{"compound": "amorphous As83Sc17 oxynitride with 14% N", "method": "ML-r2SCAN meta-GGA", "remark": "a learned potential made the glass", "estimated electronic gap counting tail states [eV]": 2.86}
{"compound": "trigonal TiTlKF6", "space_group": "No. 149", "method": "ML-r2SCAN meta-GGA", "ε(0)": 11.2}